According to ML-r2SCAN+rVV10 with HSE06 band edges, ZnPdF₆(01-12) (R-3) covered by Ag₃Sn(001) (Pmmn) (remark: this method failed a lab check) has a Schottky barrier to the conduction band of 0.6 eV.
At the ML-DFT-r2SCAN level, NaLa3GeTe3 (I4132) (temperature: 300) shows a lattice contribution to the thermal conductivity at 300 K (directional average, single isotope per element, r2SCAN + BTE) of 3.1 W/(m K).
At the ML-DFT-r2SCAN level, a-HfSiO₄ with a CrPd metal gate (remark: a learned potential made the glass) shows an unrelaxed work of adhesion of 1.0 J/m2.
At the ML-r2SCAN+rVV10 level, HfCd₂Si₃Hg₆O₁₆ (No. 2) shows a shear modulus of 27 GPa.
At the ML model of the study of adsorption in HSE06+D4 (starting from r2SCAN's structures) level, the (010) surface of YMgNi (Cmcm) shows a hydrogen adsorption energy E_ads at the HSE06-D4 level of -0.7 eV.
At the ML-r2SCAN+rVV10 level, LiBaCoF6 (P-31c) shows a bulk modulus B_0 of 63 GPa.
At the ML-DFT-r2SCAN level, CoLa₂RaS₅ (No. 140) shows a bulk modulus B_0 of 62 GPa.
At the ML-r2SCAN+rVV10 level, amorphous Si₀.₅₄C₀.₄₆ (2.772 g/cm3) (remark: a learned potential made the glass) shows a Young's modulus of 268 GPa.